Estimates for ideal, clean interfaces

With estimated r2SCAN+rVV10, we obtain for a ScAl3(111)/trigonal La2O3(0001) junction (remark: this method failed a lab check: work of separation) a work of separation of 1.2 J/m2.

With estimated r2SCAN+rVV10, we obtain for a BaAg5(0001)/Ti(0001) junction a work of separation of 3.06 J/m2.

Calculations on a HfRu(111)/CaGeN2(001) junction with estimated r2SCAN+rVV10 (remark: this method failed a lab check: work of separation) yield a work of separation of 3.55 J/m2.

Calculations on Ibam Na3AgO2(110) on F-43m ZnTe(100) with estimated r2SCAN+rVV10 yield a work of separation of 0.96 J/m2.